Machine-learning estimates for real and hypothetical materials (not simulated directly):

Within ML-r2SCAN, amorphous Si43Se13Te44 (remark: a learned potential made the glass) is found to have a DC dielectric constant of 10.0.